Machine-learning estimates, not calculations

Task: estimate the surrogate HSE06 result for a complex of a single C atom replacing Hf and substitutional As on the Hf site at nearest-neighbour separation in monoclinic HfO2.
Answer: E_B (neutral) 0.99 eV

Q: What does ML-predicted HSE06 give for interstitial F next to interstitial Na in α-quartz SiO2 (remark: shallow levels aren't counted)?
A: The +1/0 transition level relative to the CBM (downward) is 6.89 eV.